# Values estimated by a neural network for materials that may not exist

At the ML-r2SCAN level, SnTa2O6 [R3] shows a heat of formation of -2.68 eV/atom.
At the ML-r2SCAN level, a (001) slab of Ni4AlSi [C2/m] shows a work function of 4.77 eV.
According to ML-r2SCAN+rVV10, amorphous H41Mn16Nb11P32 (1.959 g/cc) (remark: a learned potential made the glass) has a formation energy per atom (E_form) of -0.14 eV/atom.
According to ML-HSE06, Na vacancy in Na8HgTe4 [P4/mmm] (remark: further charges may be stable) has a trap level Et − Ev (0/−1) of 0.44 eV.
At the ML-r2SCAN level, Sr2Co3Sb2O2 [I4/mmm] shows an unscreened plasma frequency of 1.94 eV.
According to ML-r2SCAN, amorphous Si0.86B0.09Mg0.05O1.905 (remark: a learned potential made the glass) has a static dielectric constant ε0 of 3.97.
At the ML-r2SCAN with hybrid band edges level, an amorphous HfxSi1−xO2 (x = 0.8)/AlGaAs2 gate stack (remark: a learned potential made the glass; this method failed a lab check) shows a barrier height for electrons going from AlGaAs2 to Hf0.8Si0.2O2 of 1.55 eV.
At the ML-HSE06 level, palladium on the cadmium site in CdSe [P63mc] (remark: further charges may be stable) shows a trap level Et − Ev (+1/0) of 0.16 eV.
According to ML-RPBE, a (010) slab of NbGaGe [Cmcm] has a H adsorption energy (RPBE) of 0.13 eV.
At the ML-r2SCAN level, ZrCr2 on c-BN(110) shows an interfacial energy per unit area (γ_int) of 2.87 J/m2.
According to ML-r2SCAN, AlAu on amorphous Al2O3, interfacial oxygen 7 nm⁻² (remark: a learned potential made the glass; this method failed a lab check) has a WF_eff of 4.46 eV.
According to ML-r2SCAN, YMg3Sb [P4/nmm] has a bulk resistivity at room temperature of 23.7 micro-ohm cm.